# Output of a DFT surrogate for real and hypothetical materials (not first-principles results)

compound; symmetry; theory; K_0 [GPa]
Cr4Ir7; R-3m; ML-r²SCAN; 272
Ba4MgNi3O24Si8; C2; ML-r²SCAN+U; 103
Al2NOSc6; Fm-3m; ML-r²SCAN; 112
Sr4TiN4; P-1; ML-r²SCAN; 77
C7Nb2Ti4; P-3m1; ML-r²SCAN; 276
BiHf15Ni4Pt12; Amm2; ML-r²SCAN; 174
NaNbRb2Se4; Fddd; ML-r²SCAN+rVV10; 17
In3Ni9Sc5Zn3; I4/mcm; ML-r²SCAN; 119